To the reader: each result here is what a machine-learned model estimates the named functional would give, not a calculation or measurement. Some random noise has been added.

Estimated complex binding energy (sum of the two neutral formation energies minus that of the neutral pair) for a single Au interstitial and an interstitial Cu atom side by side in θ-Al2O3 (estimated HSE06): 2.4 eV.
For the neutral-state binding energy of zinc-blende CdTe with one Co atom in an interstitial position sitting right next to an extra vanadium atom between lattice sites, estimated HSE06 yields 2.82 eV.
Estimated HSE06 predicts the binding energy (drop in energy from two distant neutral defects to one neutral pair) for the first-neighbour pair formed by the Cl_Se substitutional defect and the Ga-on-Zn substitution in ZnSe to be about 0.6 eV.
The estimated HSE06 neutral binding energy (referenced to the two isolated neutral defects, positive if pairing is favoured) for wurtzite AlN with a vacant Al site sitting right next to the Fe-on-Al substitution is 1.8 eV.
System: a complex of one B atom in an interstitial position and P on the O sublattice at nearest-neighbour separation in β-Ga2O3 (remark: all defects neutral); functional: estimated HSE06; defect-defect binding energy: 1.80 eV.
Note on an extra Zr atom between lattice sites as a nearest neighbour of an extra F atom between lattice sites in bixbyite Sc2O3: pair stabilization energy (energy saved by combining two neutral defects into a neutral complex) with estimated HSE06 is 6.00 eV.
Next is one Nb atom in an interstitial position and Sb occupying one P site on neighbouring sites in zinc-blende InP, where estimated HSE06 puts the neutral-pair binding energy at 0.5 eV.
Within the estimated HSE06 approximation, the binding energy (energy released when two neutral defects form a neutral pair) for the 1NN complex of Ca occupying one Mg site with a single Li interstitial in rock-salt MgO takes the value 0.8 eV.
Entry for zircon, ZrSiO4 in which a vacant O site has captured the Ni_i defect: estimated HSE06 binding energy (separated minus paired, all defects neutral) = about 3.54 eV.
Here the pairing energy (isolated neutral defects minus neutral pair, positive if bound) for a single As atom replacing O adjacent to the Cu interstitial in bixbyite In2O3 is given by estimated HSE06 as 1.6 eV.
